Estimated by a model fitted to DFT

According to surrogate r2SCAN+rVV10, Pm-3m NdCd(111)/Pnnm NiSb<sub>2</sub>(010) has a W<sub>sep</sub> of 2.4 J/m². At the surrogate r2SCAN+rVV10 level, P2<sub>1</sub>3 PtAl(100)/Fddd RuAl<sub>2</sub>(111) (remark: this method failed a lab check: work of separation) shows a W<sub>sep</sub> of 2.8 J/m². At the surrogate r2SCAN+rVV10 level, Pm-3m CsPbBr<sub>3</sub>(100)/R-3c LaAlO<sub>3</sub>(01-12) shows a W<sub>sep</sub> of 1.1 J/m². At the surrogate r2SCAN+rVV10 level, Fd-3m PrMg2(100) on Pnma PdGe(101) shows a W<sub>sep</sub> of 2.6 J/m². According to surrogate r2SCAN+rVV10, I-43d Cu<sub>15</sub>Si<sub>4</sub>(110)/Fm-3m Rb<sub>2</sub>O(110) (remark: this method failed a lab check: work of separation) has a W<sub>sep</sub> of 1.5 J/m². According to surrogate r2SCAN+rVV10, P6/mmm MgB<sub>2</sub>(10-11)/I4/m Nb<sub>5</sub>Te<sub>4</sub>(110) has a W<sub>sep</sub> of 1.1 J/m². According to surrogate r2SCAN+rVV10, Fm-3m HoAs(100)/Fm-3m Al(110) has a W<sub>sep</sub> of 1.3 J/m². According to surrogate r2SCAN+rVV10, Im-3m Cs(110)/Fd-3m MgRh<sub>2</sub>O<sub>4</sub>(110) (remark: this method failed a lab check: work of separation) has a W<sub>sep</sub> of 1.8 J/m². At the surrogate r2SCAN+rVV10 level, Fm-3m Co<sub>2</sub>MnGe(111)/I4/mmm In(001) shows a W<sub>sep</sub> of 2.9 J/m². At the surrogate r2SCAN+rVV10 level, Pm-3m YMg(111)/Fm-3m Cu(100) shows a W<sub>sep</sub> of 2.4 J/m². At the surrogate r2SCAN+rVV10 level, Fm-3m TbTe(100) on P213 CoSi(100) shows a W<sub>sep</sub> of 2 J/m². At the surrogate r2SCAN+rVV10 level, F-43m GaAs(110)/Fm-3m Mg<sub>2</sub>Sn(110) shows a W<sub>sep</sub> of 0.8 J/m². At the surrogate r2SCAN+rVV10 level, Pm-3m SrTl(110) on I4/mmm Pt2Si(100) shows a W<sub>sep</sub> of 2.7 J/m². According to surrogate r2SCAN+rVV10, R-3c AlF3(11-20) on Fm-3m SrS(100) has a W<sub>sep</sub> of 0.6 J/m². At the surrogate r2SCAN+rVV10 level, P4/mmm CuAu(110)/Cmcm ScGe(010) shows a W<sub>sep</sub> of 2.3 J/m². According to surrogate r2SCAN+rVV10, Pnma Nb<sub>2</sub>C(201)/P6<sub>3</sub>/mmc Er(0001) has a W<sub>sep</sub> of 3.7 J/m². At the surrogate r2SCAN+rVV10 level, Cmcm HfSi2(010) on I-4 ZnAl2Se4(100) (remark: this method failed a lab check: work of separation) shows a W<sub>sep</sub> of 0.9 J/m². According to surrogate r2SCAN+rVV10, P4<sub>2</sub>/mnm SnO<sub>2</sub>(100)/Fm-3m SrS(100) has a W<sub>sep</sub> of 0.7 J/m². At the surrogate r2SCAN+rVV10 level, Cmcm ScGe2(010) on P4/mmm CoPt(001) shows a W<sub>sep</sub> of 4.5 J/m². At the surrogate r2SCAN+rVV10 level, Pm-3m HoTl(111)/F-43m HfPdSn(100) (remark: this method failed a lab check: work of separation) shows a W<sub>sep</sub> of 2.4 J/m². According to surrogate r2SCAN+rVV10, Pm-3m YAg(100)/P6<sub>3</sub>/mmc Ta<sub>2</sub>GaC(0001) has a W<sub>sep</sub> of 3.5 J/m². According to surrogate r2SCAN+rVV10, Os(0001) on MgF2(101) (rutile structure) (remark: this method failed a lab check: a work of adhesion's change between two substrates) has a W<sub>sep</sub> of 0.7 J/m². According to surrogate r2SCAN+rVV10, Fm-3m LaTe(100)/P4/nmm Ba<sub>2</sub>OTe(001) (remark: this method failed a lab check: work of separation) has a W<sub>sep</sub> of 0.4 J/m². According to surrogate r2SCAN+rVV10, Pmmn Ag<sub>3</sub>Sn(100)/Fd-3m ZnCr<sub>2</sub>O<sub>4</sub>(111) (remark: this method failed a lab check: work of separation) has a W<sub>sep</sub> of 1.3 J/m². At the surrogate r2SCAN+rVV10 level, I4<sub>1</sub>/amd CaCrO<sub>4</sub>(110)/Immm Na<sub>2</sub>PtO<sub>2</sub>(011) shows a W<sub>sep</sub> of 0.7 J/m². At the surrogate r2SCAN+rVV10 level, Pm-3m HoHg(110) on Fd-3m Si(111) (remark: this method failed a lab check: work of separation) shows a W<sub>sep</sub> of 2.6 J/m². At the surrogate r2SCAN+rVV10 level, Sc(0001)/SrVO<sub>3</sub>(110) (remark: this method has passed no lab check, and failed one on pairs that react) shows a W<sub>sep</sub> of 3.4 J/m². At the surrogate r2SCAN+rVV10 level, Fm-3m BaS(100)/P-3m1 CaMg<sub>2</sub>N<sub>2</sub>(0001) shows a W<sub>sep</sub> of 0.6 J/m². At the surrogate r2SCAN+rVV10 level, Pm-3m FeRh(100)/Pm-3n V<sub>3</sub>Ge(100) shows a W<sub>sep</sub> of 4.4 J/m². At the surrogate r2SCAN+rVV10 level, P4/nmm ZrS(001)/P6<sub>3</sub>/mmc Cd(0001) shows a W<sub>sep</sub> of 0.6 J/m². According to surrogate r2SCAN+rVV10, P6<sub>3</sub>/mmc Ta<sub>2</sub>GaC(0001)/P-3m1 NiTe<sub>2</sub>(0001) has a W<sub>sep</sub> of 2.6 J/m². At the surrogate r2SCAN+rVV10 level, P6<sub>3</sub>/mmc NiAs(10-10)/Pnma Sr<sub>3</sub>GeO(100) (remark: this method failed a lab check: work of separation) shows a W<sub>sep</sub> of 1.6 J/m².